Approximate values from a learned model for real and hypothetical materials (not calculations):

Within ML-r2SCAN+U shifted to the HSE06 gap, Bi6V3PO15 (#146) is found to have a refractive index at 589 nm (along c) of 2.41. Within ML-r2SCAN+rVV10 shifted to the HSE06 gap, Rb2Se2 (#71) is found to have a refractive index at 589 nm (along c) of 1.97.